Please note that all values here are machine-learned estimates of the indicated method's results, not actual calculations or measurements. Some random noise has been added.

Checked the ML-estimated r2SCAN impurity-modified work of separation for Au(001)/PtCoO2(01-12) (delafossite structure) with 10.4 atoms of F per square nanometre between film and substrate (remark: not checked against measurements) and got about 1.52 J/m².
For Pd(001) in contact with HfO2(210) (polar orthorhombic hafnia structure) across an interface containing O at a dose of 1.1e15 cm^-2 (remark: this method failed a lab check: a work of adhesion's change between two substrates), the work of separation expected from ML-estimated r2SCAN+rVV10 is 1.08 J/m2.
Based on ML-estimated r2SCAN+rVV10, the work of separation for a layer of Cu(111) on a substrate of Ti-ended 211 MAX-type Ti2SC(0001) with H at 11.3 atoms per nm² sandwiched between them (remark: this method has passed no lab check, and failed one on pairs that react) is estimated at about 2.0 J/m2.
As for the Al3Sc(111)-on-TiSi2(010) (C49 structure) interface carrying 6.2e14 atoms/cm² of N (remark: this method has passed no lab check, and failed one on pairs that react), the relaxed film-substrate work of separation with ML-estimated r2SCAN+rVV10 comes out at about 1.9 J/m2.
Within the ML-estimated r2SCAN approximation, the work of separation (relaxed, with the impurity staying on whichever surface gives the lower energy) for Pt(111) on rock salt-type VN(001) with N impurities at 9.8e14 cm⁻² trapped beneath the film (remark: not checked against measurements) takes the value 1.0 J/m2.
